Surrogate-model predictions

{"compound": "monoclinic HfO2", "space_group": "P21/c", "system": "Sn on Hf's site next to interstitial vanadium (V, which isn't a vacancy)", "method": "estimated DFT-HSE06", "binding energy of the complex (Sn(Hf)[0] + vanadium(i)[0] ⇌ (Sn(Hf)–vanadium(i))[0], isolated defects minus complex) [eV]": 0.51}
{"compound": "cuprite Cu2O", "system": "W_Cu-Be_i pair", "method": "ML-predicted HSE06", "binding energy (positive if they attract) (W_Cu(+1) + Be_i(+2) → W_Cu–Be_i(+3)) [eV]": -1.01}
{"compound": "α-Al2O3", "system": "fluorine on the oxygen site next to interstitial potassium", "method": "estimated HSE06", "binding energy evaluated at the valence band's top [eV]": -0.34}
{"compound": "4H-SiC", "system": "nearest-neighbor pair of Pt at a Si site and an Al_Si substitution", "method": "ML-estimated HSE06", "binding energy of the neutral pair [eV]": 0.73}
{"compound": "m-ZrO2", "system": "1NN complex of the O monovacancy with S occupying one O site", "method": "surrogate HSE06", "defect-pair binding energy for S_O(+2) + v_O(+2) → S_O–v_O(+4) [eV]": 0.34}
{"compound": "diamond cubic Si", "space_group": "Fd-3m", "system": "substitutional P on the Si site with one Pd atom in place of a host Si atom as its nearest neighbour", "method": "ML-predicted HSE06", "pair binding energy (P_Si(+1) + Pd_Si(-1) → P_Si–Pd_Si(0)) [eV]": 0.85}
{"compound": "zinc-blende GaAs", "space_group": "F-43m", "system": "vacant As site beside an Y atom occupying a Ga site", "method": "ML-HSE06", "E_B (neutral) [eV]": 0.95}
{"compound": "diamond", "system": "B_C-Be_i pair", "method": "surrogate HSE06", "energy gain upon B_C(-1) + Be_i(+1) + h⁺ → B_C–Be_i(+1) [eV]": 1.59}
{"compound": "rhombohedral LaAlO3", "space_group": "R-3c", "system": "Se on O's site next to interstitial vanadium (V, which isn't a vacancy)", "method": "surrogate DFT-HSE06", "binding energy of the complex for neutral defects (positive = bound) [eV]": 0.46}
{"compound": "ZnTe", "space_group": "F-43m", "system": "Hf on the Zn sublattice and N occupying one Te site on neighbouring sites", "method": "ML-estimated HSE06", "binding energy (positive if they attract) (Hf_Zn(+2) + N_Te(-1) → Hf_Zn–N_Te(+1)) [eV]": 1.02}
{"compound": "rutile GeO2", "space_group": "P42/mnm", "system": "complex of nickel in place of one germanium atom and interstitial sodium", "method": "surrogate HSE06", "binding energy, neutral complex from neutral partners [eV]": 3.17}
{"compound": "CaF2", "space_group": "Fm-3m", "system": "As on F's site next to B on Ca's site", "method": "ML-HSE06", "binding energy (positive if they attract) (As_F(+1) + B_Ca(+1) → As_F–B_Ca(+2)) [eV]": 2.15}
{"compound": "rock-salt MgO", "system": "one Sn atom in place of a host Mg atom as a nearest neighbour of the V_O defect", "method": "ML-HSE06", "fixed-charge binding energy (q = +1) [eV]": 1.72}
{"compound": "InGaZnO4", "space_group": "P2/m", "system": "N_O-Sr_Zn complex, an ordered alloy", "method": "surrogate HSE06", "pair binding energy (N_O(0) + Sr_Zn(0) → N_O–Sr_Zn(0)) [eV]": -0.2}
{"compound": "α-quartz SiO2", "system": "vacant Si site immediately neighbouring a single K interstitial", "method": "surrogate HSE06", "binding energy associated with v_Si(-1) + K_i(+1) → v_Si–K_i(0) [eV]": 3.41}
{"compound": "β-Ga2O3", "system": "F on O's site next to Mo on Ga's site", "method": "ML-estimated HSE06", "binding energy (positive if they attract) (between neutral defects) [eV]": 0.07}
{"compound": "zinc-blende CdTe", "space_group": "F-43m", "system": "1NN complex of Zr substituting for Cd with one Na atom in an interstitial position", "method": "ML-HSE06", "binding energy of the pair in charge state +1 [eV]": 0.16}
{"compound": "hexagonal La2O3", "system": "Ti replacing a La atom next to a W atom occupying a La site", "method": "ML-predicted HSE06", "binding energy (positive if they attract) (Ti_La(0) + W_La(+1) → Ti_La–W_La(+1)) [eV]": 0.42}
{"compound": "wurtzite GaN", "system": "complex of W occupying one Ga site and As substituting for N at nearest-neighbour separation", "method": "surrogate HSE06", "binding energy at E_F = the valence band's top [eV]": -0.1}
{"compound": "HfZrO4", "space_group": "Pc", "system": "interstitial Li paired with Li on the Hf sublattice at nearest-neighbour distance, an ordered alloy", "method": "ML-HSE06", "energy lowering upon pairing, Li_Hf(0) + Li_i(+1) → Li_Hf–Li_i(+1) [eV]": 0.81}
{"compound": "SiGe, ordered as zinc blende (the real alloy is random)", "system": "nearest-neighbour pair of Nb at a site normally held by Ge and the F_Ge substitutional defect", "method": "ML-predicted HSE06", "binding energy, neutral complex from neutral partners [eV]": 1.21}
{"compound": "bulk hexagonal BN", "system": "Si_N-Sn_B pair", "method": "ML-predicted HSE06", "fixed-charge binding energy for Si_N(+1) + Sn_B(+1) → Si_N–Sn_B(+2) [eV]": 0.33}
{"compound": "β-Si3N4", "space_group": "P63/m", "system": "Br substituting for N next to Ga at a Si site", "method": "ML-predicted HSE06", "binding energy, neutral complex from neutral partners [eV]": 3.7}